Output of a DFT surrogate (not simulated directly):

Calculations on amorphous B51Ca25Se15C9 oxide with ML-r²SCAN with HSE06's shift (remark: a learned potential made the glass; this method failed a lab check) yield an estimated band gap energy by the Tauc method of 5.27 eV.
Calculations on a vacant sulfur site (Va_S) in BaSO₄ (I4₁/a) with ML-HSE06 (remark: further charges may be stable) yield a (0/−) CTL above the VBM of 3.86 eV.
With ML-r²SCAN+rVV10, we obtain for the interface between Al(111) and YVO₄(110) (remark: this method failed a lab check) a work of separation of 0.88 J/m2.
Calculations on ML WSe₂ on a TiN(100) electrode with ML-r²SCAN+rVV10 with HSE06 band edges (remark: this method failed a lab check) yield an electron barrier height of 0.20 eV.
Calculations on the (111̄) face of HfO₂ (P2₁/c) with ML-r2SCAN yield an ionisation energy of 6.86 eV.
With ML-r2SCAN, we obtain for MnLi₃B₁₄ (P6̄2m) an estimated E_gap of 0.00 eV.
Calculations on BiAl0.75Ga0.25O3/KTa0.5Nb0.5O3 on La0.5Bi0.5Ga0.75In0.25O3(001) with an ML model of a dielectric-dependent hybrid+SOC (remark: this method failed a lab check) yield a conduction band step from BiAl₀.₇₅Ga₀.₂₅O₃ to KTa₀.₅Nb₀.₅O₃ of -0.23 eV.
Calculations on Ti₃Ba₆B₂P₄O₂₇ (C2/c) with ML-r²SCAN+U yield a shear modulus μ of 39.7 GPa.
With ML-r²SCAN, quasi-harmonic to first order, we obtain for TaCu3 (Cmcm) a r²SCAN orientation-averaged coefficient of linear thermal expansion at room temperature of 10.8 ppm/K.
With ML-r²SCAN+rVV10 with HSE06 band edges, we obtain for cubic C(100) covered by tetragonal Ta₂Ni(211) (remark: this method failed a lab check) an electron barrier height of 4.15 eV.
Calculations on Ga₅O₃N₃ (Pmm2) with ML-r2SCAN yield an ε∞ (r2SCAN) of 4.35.
Calculations on the (0001) face of CrIn₅Pt₃Cs (R3̄m) with ML-r²SCAN+rVV10 yield an electron work function of 1.85 eV.